# Approximate values from a learned model for real and hypothetical materials (not calculations)

Within ML-DFT (r2SCAN), cubic AlTa6Sb (Pm-3) is found to have a shear modulus of 50 GPa.
tetragonal Cu9Zn9Ti12La (P4/mmm) was studied in ML-DFT (r2SCAN), where its predicted band gap equals 0.00 eV.